Values estimated by a neural network (not calculations).

With ML-r2SCAN meta-GGA, we obtain for the (100) surface of Ba2Si3O8 [C2/m] (from the bulk band edges) a valence band maximum below the vacuum level of 3.02 eV.
With ML-r2SCAN meta-GGA, we obtain for YbCdPb [P-62m] an elastic shear modulus of 23.5 GPa.
With ML-r²SCAN+rVV10 with HSE06 band edges, we obtain for a Cd-on-Ag antisite in CdAg₂SiTe₄ [I4̄2m, no. 121] (remark: further charges may be stable) a trap level Et − Ev (+1/0) of 1.10 eV.
With ML-DFT (PBEsol), we obtain for a (212)-oriented surface of AlPd₂Er [P4/mmm, no. 123] a surface energy γ of 1.46 J/m^2.
Calculations on C₁₄H₂₈CoN₂S₁₂ [P2, no. 3] with ML-r²SCAN+U+rVV10 yield a bulk elastic modulus of 13.1 GPa.
With ML-r²SCAN+rVV10 with HSE06 band edges, we obtain for monolayer ZrS₃/Au(100) (remark: this method failed a lab check) an electron barrier height of 0.17 eV.
With ML-r²SCAN+rVV10, we obtain for P/Zr site exchange in Ni₁₅Ti₂ZrSb₂P [P4/mmm, no. 123] (charge: 0) a swap energy ΔE_swap for two nearby atoms of 1.45 eV.
Calculations on RhTaIr₂ [P3̄m1, no. 164] with ML-HSE06 hybrid DFT yield a predicted Eg of 0.00 eV.